Compound  Space group  Case  Functional  Remark  Result
Al with W in solid solution (700 K)  -  -  ML-r²SCAN  -  Gibbs free energy of grain boundary segregation -0.35 eV
NiAgY  P1  -  ML-r²SCAN  -  unscreened plasma frequency 3.31 eV
amorphous cobalt-hafnium-bismuth alloy (81 at.% Co, 10 at.% Hf and 9 at.% Bi)  -  -  ML-r²SCAN  a learned potential made the glass  per-atom formation energy 0.09 eV/atom
VGe2 on Si(110)  -  -  ML-r2SCAN with HSE06 band edges  this method failed a lab check  electron barrier height 0.51 eV
Mg4Se3Te  Pmn21  Te on Mg's site  ML-HSE  further charges may be stable  E(0/+1) - E_VBM 1.00 eV
Na3AmBi2  P-3m1  -  ML-HSE  -  estimated energy gap 0.00 eV
NiIn3O6  Pcca  -  ML-r2SCAN+rVV10  -  bulk modulus B 179 GPa
Bi2Te3 monolayer/Ta2Se  -  -  ML-r2SCAN+rVV10 with HSE06 band edges  this method failed a lab check  electron barrier height -0.73 eV